| crystal | theory | remark | valence band step from the second layer to the first layer [eV] |
|---|---|---|---|
| Ge0.375Si0.625/Ge0.21875Si0.78125 interface, coherently strained to (001)-oriented InP | ML-HSE06 + spin-orbit coupling | this method failed a lab check | 0.08 |
| In0.4375Ga0.5625P0.1875Sb0.8125/Mg0.875Cd0.125Se interface, coherently strained to (110)-oriented InP | ML-HSE06 + spin-orbit coupling | this method failed a lab check | 2.48 |
| InP0.25As0.75/In0.6875Al0.3125As0.5625P0.4375 interface, coherently strained to (110)-oriented InP | ML-HSE06 + spin-orbit coupling | this method failed a lab check | 0.38 |
| In0.8125Al0.1875As0.25P0.75/In0.75Al0.25As0.5P0.5 interface, coherently strained to (001)-oriented InP | ML-HSE06 + spin-orbit coupling | this method failed a lab check | -0.08 |
| Ge0.9375Si0.0625/Ge0.3125Si0.6875 interface, coherently strained to (001)-oriented Si0.53125Ge0.46875 | ML-HSE06 + spin-orbit coupling | this method failed a lab check | 0.59 |
| AlAs0.4375P0.5625/Al0.875Ga0.125As on Al0.4375Ga0.5625As(001) | ML-HSE06 + spin-orbit coupling | this method failed a lab check | -0.25 |
| In0.1875Al0.6875Ga0.125As/Al0.625Ga0.375As on GaAs(001) | ML-HSE06 + spin-orbit coupling | this method failed a lab check | 0.04 |
| In0.4375Al0.5625As0.4375P0.5625/GaP interface, coherently strained to (001)-oriented GaAs0.1875P0.8125 | ML-HSE06 + spin-orbit coupling | this method failed a lab check | 0.14 |
| MgSe/MgS0.8125Se0.125Te0.0625 interface, coherently strained to (001)-oriented ZnTe | ML-HSE06 + spin-orbit coupling | this method failed a lab check | -0.22 |
| Al0.125Ga0.875As/Al0.3125Ga0.6875As0.125Sb0.875 on GaSb(001) | ML-HSE06 + spin-orbit coupling | this method failed a lab check | -0.13 |
| Si/Ge0.03125Si0.96875 interface, coherently strained to (001)-oriented Si0.875Sn0.125 | ML-HSE06 + spin-orbit coupling | this method failed a lab check | -0.02 |
| ZnTe0.5625Se0.4375/In0.125Al0.8125Ga0.0625As0.5Sb0.5 interface, coherently strained to (001)-oriented AlP0.625Sb0.375 | ML-HSE06 + spin-orbit coupling | this method failed a lab check | -0.48 |
| Ga0.9375Al0.0625Sb/In0.1875Al0.6875Ga0.125As0.125Sb0.875 interface, coherently strained to (001)-oriented Al0.3125Ga0.6875Sb | ML-HSE06 + spin-orbit coupling | this method failed a lab check | 0.32 |
| GaAs0.4375P0.0625Sb0.5/Ga0.875In0.125As interface, coherently strained to (001)-oriented InP | ML-HSE06 + spin-orbit coupling | this method failed a lab check | 0.22 |
| In0.4375Ga0.5625P0.1875Sb0.8125/GaSb interface, coherently strained to (001)-oriented GaSb | ML-HSE06 + spin-orbit coupling | this method failed a lab check | -0.05 |
| GaSb/In0.125Al0.875As0.5Sb0.5 interface, coherently strained to (001)-oriented InP | ML-HSE06 + spin-orbit coupling | this method failed a lab check | 0.85 |